Surrogate-model predictions

estimated HSE predicts that the complex formed by a substitutional Ca impurity at the Hf site and a Cr interstitial defect in ferroelectric orthorhombic hafnium(IV) oxide has an E$_{b}$ (($\mathrm{Ca_{Hf}}$–$\mathrm{Cr_{i}}$)$^{3+}$ from $\mathrm{Ca_{Hf}}^{0}$ + $\mathrm{Cr_{i}}^{3+}$, energy cost of separating the pair) of 1.39 eV.